Output of a DFT surrogate for real and hypothetical materials:

| formula | space group | functional | shear modulus [GPa] |
|---|---|---|---|
| Li2GeN2 | I-42d | ML-r²SCAN | 82 |
| tetragonal HfZr2In | P4/mmm | ML-r²SCAN | 50 |
| trigonal Mg4Ti2Al11Ga6 | P-3 | ML-r²SCAN | 38 |
| rhombohedral NaTaO2 | R3m | ML-r²SCAN | 106 |
| orthorhombic YPt3Al2 | Cmmm | ML-PBEsol | 78 |
| tetragonal In2W2N5 | P4/mmm | ML-r²SCAN | 89 |
| PdBaSe2 | Pmmm | ML-r²SCAN | 19 |
| orthorhombic YPSe | Pnma | ML-r²SCAN | 51 |